- NbN on 6H-SiC(000-1): ML-r2SCAN with HSE06 band edges (remark: this method failed a lab check) E_c − E_F at the interface 1.09 eV
- orthorhombic AuSbSe2 (space group Pnma, No. 62), Te_Sb center, in the growth that favours it most: ML-r2SCAN+rVV10 with HSE06 band edges (remark: further charges may be stable) defect formation energy at mid-gap 0.69 eV
- monoclinic Ag2CaSiSeO3 (space group Cm, No. 8), V_Si center: ML-hybrid DFT (HSE06) (remark: further charges may be stable) (+/0) CTL above the VBM 0.52 eV
- Hf9Ge3C4N6O2 (space group R3m): ML-DFT (r2SCAN) compression modulus 187 GPa
- rhombohedral silver rhodium sulfide (AgRhS3) (space group R-3, No. 148): ML-DFT (r2SCAN) estimated energy gap 0.10 eV
- glassy Si0.66Mg0.18Al0.16O1.74: ML-DFT (r2SCAN) (remark: a learned potential made the glass) formation energy per atom (ΔE_f) -2.95 eV/atom
- monolayer PtSe2 on NbS2: ML-r2SCAN+rVV10 unrelaxed interfacial cleavage energy 0.32 J/m^2
- cubic SrTe (strontium telluride) (space group Fm-3m, No. 225), Ir_Te center: ML-hybrid DFT (HSE06) (remark: further charges may be stable) (+/0) CTL above the VBM 0.49 eV